None of the values below was calculated or measured; each is a machine-learned estimate of what the named method would yield. Some random noise has been added.

The ML-estimated HSE06 data give the incremental binding energy (separate cluster and interstitial minus the combined complex, all neutral) for the Al interstitial held at a vacancy decorated with one Si on adjacent substitutional sites in germanium as 5.6 eV.
The defect-pair binding energy for an extra Pt atom between lattice sites in the first coordination shell of the C_N substitutional defect in BN (F-43m) (remark: all defects neutral), according to ML-estimated HSE06, is 5.4 eV.
The ML-estimated r2SCAN interfacial segregation energy (energy at the preferred interface site, taking the semiconductor interior as zero) for the In-on-Si substitution at the interface between YGa (relaxed from COD 2310244) and Si(111) (remark: an idealized interface) is -1.9 eV.
With ML-estimated HSE06, the pair stabilization energy (energy saved by combining two neutral defects into a neutral complex) for the Co adatom captured by the V_W defect in monolayer WSe2 is 4.4 eV.
For B substituting for Si at the Si(001) face beneath a layer of TiNi2Ga (remark: an idealized interface), the ML-estimated r2SCAN interfacial segregation energy is about -1.0 eV.
Within ML-estimated HSE06, the neutral binding energy (referenced to the two isolated neutral defects, positive if pairing is favoured) for an interstitial Ru atom as a nearest neighbour of Pd occupying one Ge site in SiGe, ordered as zinc blende (the real alloy is random) comes to about 1.6 eV.
